ML-r2SCAN meta-GGA predicts that LaCo14Si6H6 (Fmm2) has an E-modulus of 237 GPa.
ML-HSE06 hybrid DFT gives Ti<sub>2</sub>Ga<sub>2</sub>O<sub>7</sub> (Fd-3m) a refractive index of 2.29.
ML-r²SCAN+rVV10 predicts that glassy Sb<sub>45</sub>Se<sub>18</sub>S<sub>37</sub> (at.%) (remark: a learned potential made the glass) has an average atomic coordination of 2.5.
ML-r2SCAN meta-GGA gives RbRa(NO<sub>2</sub>)<sub>3</sub> (R3) a vibrational part of the static dielectric constant of 4.23.
ML-r²SCAN+rVV10 gives ordered SnTe<sub>0.0625</sub>S<sub>1.9375</sub> (R3m) a ZPE of 37.9 meV/atom.
ML-DD-RSH-CAM predicts that an Al-for-Ti substitution (Al<sub>Ti</sub>) in TiO<sub>2</sub> (P2<sub>1</sub>/c) (remark: further charges may be stable) has a (+/0) CTL below the CBM of 3.56 eV.
ML-r²SCAN+rVV10 and r²SCAN predicts that BaSnSb<sub>2</sub>O<sub>6</sub> (I-4) has a polaron-renormalized electron effective mass of 3.29 mₑ.
ML-r²SCAN+rVV10 shifted to the HSE06 gap predicts that RbMgAsBr<sub>6</sub> (P312) has an index of refraction along c at a wavelength of 589 nm of 2.09.
ML-r²SCAN+U predicts that Y2FeAgO6 (P21/c) has a splitting between the top valence band and the next same-spin band of 0.010 eV.
ML-r2SCAN meta-GGA gives Tl<sub>3</sub>Zn<sub>2</sub>PdF<sub>9</sub> (P-6m2) a F<sub>vib</sub>(50 K) of 34.3 meV/atom.
ML-r²SCAN with HSE06 band edges predicts that a Sc-for-S substitution (Sc<sub>S</sub>) in BaAgAsS<sub>3</sub>O (P1) (remark: further charges may be stable) has a (0/−) CTL below the CBM of 1.14 eV.
ML-r²SCAN+U gives Sr3Ni6V2O8(NbO4)4 (P1) an estimated hydrostatic deformation potential of the gap (dE_g/dlnV) of 1.75 eV.